Ti$_2$TeO$_6$ (Pbcn, No. 60) by ML-r2SCANh (remark: without LO-TO splitting) => highest phonon wavenumber at q = 0 (without LO–TO splitting) 853 cm-1
Cd$_2$BeO$_3$ (P6$_3$mc, No. 186) by ML-r2SCAN (remark: without LO-TO splitting) => highest phonon wavenumber at q = 0 (without LO–TO splitting) 757 cm-1
CdSbSe$_2$Cl (P2$_1$/m, No. 11) by ML-HSE06+D3 (remark: without LO-TO splitting) => highest phonon wavenumber at q = 0 (without LO–TO splitting) 255 cm-1
RuP$_2$ (ruthenium diphosphide) (Pnnm, No. 58) by ML-r2SCAN (remark: without LO-TO splitting) => highest phonon wavenumber at q = 0 (without LO–TO splitting) 506 cm-1
CsTbMgTe$_3$ (Cmcm, No. 63) by ML-r2SCAN+rVV10 (remark: without LO-TO splitting) => highest phonon wavenumber at q = 0 (without LO–TO splitting) 275 cm-1
K$_2$NaMnF$_6$ (I4/mmm, No. 139) by ML-r2SCAN+U (remark: without LO-TO splitting) => highest phonon wavenumber at q = 0 (without LO–TO splitting) 592 cm-1
Hg$_2$FeTiO$_6$ (P1, No. 1) by ML-r2SCAN+U (remark: without LO-TO splitting) => highest phonon wavenumber at q = 0 (without LO–TO splitting) 714 cm-1
AlGeAsO6 (P42/nmc) by ML-r2SCANh (remark: without LO-TO splitting) => highest phonon wavenumber at q = 0 (without LO–TO splitting) 874 cm-1
K2P3 (Fddd) by ML-r2SCAN+rVV10 (remark: without LO-TO splitting) => highest phonon wavenumber at q = 0 (without LO–TO splitting) 509 cm-1
HgPt$_{35}$S$_{36}$ (Pmmm, No. 47) by ML-r2SCAN (remark: without LO-TO splitting) => highest phonon wavenumber at q = 0 (without LO–TO splitting) 478 cm-1
LaNd2CuAu2O8 (R3) by ML-r2SCAN (remark: without LO-TO splitting) => highest phonon wavenumber at q = 0 (without LO–TO splitting) 620 cm-1
KHoSe$_2$ (R$\bar{3}$m, No. 166) by ML-r2SCAN+rVV10 (remark: without LO-TO splitting) => highest phonon wavenumber at q = 0 (without LO–TO splitting) 187 cm-1
SrGa2O4 (Ama2) by ML-r2SCAN (remark: without LO-TO splitting) => highest phonon wavenumber at q = 0 (without LO–TO splitting) 792 cm-1
Sr$_4$GeTe$_2$ (Pnma, No. 62) by ML-r2SCAN+rVV10 (remark: without LO-TO splitting) => highest phonon wavenumber at q = 0 (without LO–TO splitting) 176 cm-1
Na$_4$InBi$_5$TeS$_{12}$ (P$\bar{1}$, No. 2) by ML-r2SCAN (remark: without LO-TO splitting) => highest phonon wavenumber at q = 0 (without LO–TO splitting) 303 cm-1
BaCaMg (Pnma, No. 62) by ML-r2SCAN (remark: without LO-TO splitting) => highest phonon wavenumber at q = 0 (without LO–TO splitting) 187 cm-1
GaCrSbO6 (P42nm) by ML-r2SCAN+U (remark: without LO-TO splitting) => highest phonon wavenumber at q = 0 (without LO–TO splitting) 791 cm-1
Hf$_3$Zr$_3$FeTe$_2$ (P$\bar{6}$2m, No. 189) by ML-r2SCAN (remark: without LO-TO splitting) => highest phonon wavenumber at q = 0 (without LO–TO splitting) 245 cm-1
Cs$_{14}$FeHg$_{21}$Se$_{30}$ (Ibam, No. 72) by ML-r2SCAN+rVV10 (remark: without LO-TO splitting) => highest phonon wavenumber at q = 0 (without LO–TO splitting) 255 cm-1
Cs$_2$RbCoF$_6$ (Immm, No. 71) by ML-r2SCAN+U (remark: without LO-TO splitting) => highest phonon wavenumber at q = 0 (without LO–TO splitting) 515 cm-1
RbFeAs$_3$O$_9$ (Cm, No. 8) by ML-r2SCAN (remark: without LO-TO splitting) => highest phonon wavenumber at q = 0 (without LO–TO splitting) 935 cm-1
Lu3AlO6 (Cmcm) by ML-r2SCAN (remark: without LO-TO splitting) => highest phonon wavenumber at q = 0 (without LO–TO splitting) 781 cm-1
RbI$_3$ (rubidium triiodide) (Pnma, No. 62) by ML-r2SCAN+rVV10 (remark: without LO-TO splitting) => highest phonon wavenumber at q = 0 (without LO–TO splitting) 152 cm-1
SrLa$_2$IrO$_6$ (P2$_1$/c, No. 14) by ML-r2SCAN (remark: without LO-TO splitting) => highest phonon wavenumber at q = 0 (without LO–TO splitting) 639 cm-1